Estimates for ideal, clean interfaces

formula & functional & remark & ideal work of separation [J/m²] \\
\hline
Pd4S(100) [P-421c]/Be(10-10) [P63/mmc] interface & surrogate r2SCAN+rVV10 & - & 4.29 \\
Ni5Ge3(100) [C2]/MoP(10-11) [P-6m2] interface & surrogate r2SCAN+rVV10 & - & 3.72 \\
Ag(100) [Fm-3m]/Sr2NBr(10-14) [R-3m] interface & surrogate r2SCAN+rVV10 & this method failed a lab check: work of separation & 0.85 \\
I4/mmm TaNi2(110) on P63/mmc MgMoN2(10-10) & surrogate r2SCAN+rVV10 & this method failed a lab check: work of separation & 2.01 \\
Ag2O3(010) [Fdd2]/RbLaO2(10-14) [R-3m] interface & surrogate r2SCAN+rVV10 & - & 1.66 \\
CaMg2Bi2(0001) [P-3m1]/YN(100) [Fm-3m] interface & surrogate r2SCAN+rVV10 & - & 0.92 \\
Fm-3m Ir2P(100) on Fm-3m Au(111) & surrogate r2SCAN+rVV10 & - & 3.14 \\
TiSe(10-10) [P63/mmc]/K(110) [Im-3m] interface & surrogate r2SCAN+rVV10 & - & 0.62 \\
PtSn(10-10) [P63/mmc]/Co2MnSn(111) [Fm-3m] interface & surrogate r2SCAN+rVV10 & - & 2.91 \\
P6/mmm TaB2(0001) on P4/mmm FePt(001) & surrogate r2SCAN+rVV10 & - & 6.22 \\
Cr2AlC(0001) [P63/mmc]/Co2MnSi(110) [Fm-3m] interface & surrogate r2SCAN+rVV10 & - & 5.15 \\
HfSi(001) [Pnma]/NbP(101) [I41md] interface & surrogate r2SCAN+rVV10 & - & 2.66 \\
Ti(0001) on TaN(11−20) (ε-TaN structure) & surrogate r2SCAN+rVV10 & this method has passed no lab check, and failed one on pairs that react & 4.7 \\
TaRu(110) [P4/mmm]/SiC2N4(100) [Pn-3m] interface & surrogate r2SCAN+rVV10 & this method failed a lab check: work of separation & 1.65 \\
I-42d ZnGeAs2(100) on I4mm Pb2ZrTiO6(110) [perovskite (100)] & surrogate r2SCAN+rVV10 & - & 1.23 \\
Ni3C(10-14) [R-3c]/TiGa3(001) [I4/mmm] interface & surrogate r2SCAN+rVV10 & - & 3.85 \\
NiB(110) [Cmcm]/IrF3(10-14) [R-3c] interface & surrogate r2SCAN+rVV10 & this method failed a lab check: work of separation & 2.7 \\
P4/mmm CoPt(001) on R-3c Ti2O3(0001) & surrogate r2SCAN+rVV10 & - & 2.58 \\
Co2MnSi(111) [Fm-3m]/NiSi2(111) [Fm-3m] interface & surrogate r2SCAN+rVV10 & - & 4.91 \\
Cu(001)–TiAl-terminated Ti3AlN(001) interface & surrogate r2SCAN+rVV10 & this method has passed no lab check, and failed one on pairs that react & 3.1 \\
Ca(111) [Fm-3m]/Cr2AlC(0001) [P63/mmc] interface & surrogate r2SCAN+rVV10 & - & 2.47 \\
LaRh2(111) [Fd-3m]/Ru(10-11) [P63/mmc] interface & surrogate r2SCAN+rVV10 & - & 3.66 \\
RbLaS2(0001) [R-3m]/Rb2PbCl6(111) [Fm-3m] interface & surrogate r2SCAN+rVV10 & - & 0.42 \\
LaRu2(111) [Fd-3m]/Mg(0001) [P63/mmc] interface & surrogate r2SCAN+rVV10 & - & 1.63 \\
Ca3SnO(110) [Pm-3m]/Ca3PN(110) [Pm-3m] interface & surrogate r2SCAN+rVV10 & - & 2.04 \\
MgTe(10-10) [P63mc]/ZrSe2(0001) [P-3m1] interface & surrogate r2SCAN+rVV10 & - & 0.25 \\
MgMoN2(0001) [P63/mmc]/Na3P(10-10) [P63/mmc] interface & surrogate r2SCAN+rVV10 & - & 1.42 \\
Ho2O2Se(01-11) [P-3m1]/PtO2(010) [Pnnm] interface & surrogate r2SCAN+rVV10 & - & 1.95 \\
Co(0001) on AlF3(10−10) (rhombohedral trifluoride structure) & surrogate r2SCAN+rVV10 & this method failed a lab check: a work of adhesion's change between two substrates & 0.72 \\
Pt2Te3(0001) [R-3m]/Zr3AlN(010) [Cmcm] interface & surrogate r2SCAN+rVV10 & - & 2.38 \\
Fm-3m Ag(100) on P63/mmc LaSeF(10-10) & surrogate r2SCAN+rVV10 & this method failed a lab check: work of separation & 0.44 \\
P63/mmc Be(10-10) on I41/amd Sn(101) & surrogate r2SCAN+rVV10 & - & 1.68 \\